Estimates, from a fitted model

For each compound: ML-estimated atomic volume Ω [Å³]; ML-estimated enthalpy of formation ΔH_f [eV per atom]; ML-estimated tensile modulus [GPa]; ML-estimated thermal conductivity λ [W m⁻¹ K⁻¹]; ML-estimated modulus of compression [GPa]
EuFeH4Ni 9.53 -0.39 106 3.10 70
La$_{21}$Mn$_8$In$_7$N$_{12}$ 22.6 -1.0 98 1.49 75
Ca$_3$P$_6$N$_8$O$_6$ 11.32 -1.8 147 5.7 100
Gd$_{0.85}$Tb$_{0.15}$Ru$_2$Si$_2$ 16.67 -0.9 194 21.8 140
AgP$_4$H$_6$O$_3$ 13.16 -0.60 20.3 1.45 14
CaBa5Al2O8F2 16.09 -3.4 115 1.42 90
Cs2GaAs2 36.1 -0.59 22.0 0.87 18
Sr$_2$YCa$_2$CoO$_7$ 13.60 -3.0 168 2.01 120